Surrogate-model predictions

surrogate r²SCAN+rVV10 gives cubic Ir(110) deposited on monoclinic PbTi3O7(001) (remark: this method failed a lab check: work of separation) a work of separation (WoS) of 1.8 J/m².